Rough figures, taken from calculations and perturbed at random

[approximate HSE06] bixbyite Sc2O3, N on the O site next to Si at a Sc site: transition level above valence band (+1/0) = 2.57 eV
[approximate r2SCAN] In2O3 (space group Ia-3), Mn(i) in the +3 charge state, bixbyite, unpaired electrons: 4 (remark: r2SCAN's barrier changed by +0.40 eV from the smaller supercell to the larger, so it may not be converged in the cell's size): kinetic barrier to long-range diffusion (in all three dimensions) = 0.72 eV
[approximate HSE06] alpha-SnO (space group P4/nmm), 1NN complex of In on the Sn sublattice with Na substituting for Sn: energy gain upon In_Sn(-1) + Na_Sn(-1) + 2 h⁺ → In_Sn–Na_Sn(0) = -0.1 eV
[approximate HSE06] monoclinic ZrO2 (space group P21/c), one Sc atom in place of a host Zr atom with one Nb atom in place of a host Zr atom as its nearest neighbour: complex binding energy, Nb_Zr(+1) + Sc_Zr(-1) → Nb_Zr–Sc_Zr(0) = 0.16 eV
[approximate HSE06] rutile SnO2, Ga on Sn's site next to Nb on Sn's site: binding energy at E_F = the conduction band's bottom = 0.58 eV
[approximate HSE06] alpha-quartz SiO2, Ga_Si-Hf_Si complex (remark: Ga_Si–Hf_Si(0) has rearranged away from the named sites; Ga_Si–Hf_Si(-1) is lower with its parts further apart): location of ε(0/-1) above the valence band edge = 2.19 eV
[approximate HSE06] bulk 2H-MoS2, O atom occupying a S site paired with Re on the Mo site (remark: the donor level of Re_Mo is probably too deep): energy released by the reaction O_S(0) + Re_Mo(0) → O_S–Re_Mo(0) = -0.17 eV
[approximate HSE06] wurtzite ZnO, Li interstitial [+1]: energy barrier for diffusion (excluding formation) (along [0 0 1]) = 0.72 eV